Crystal & Symmetry & Functional & Bulk modulus [GPa] \\
\hline
CaIrIn6 & P63/mmc & ML-r²SCAN & 61 \\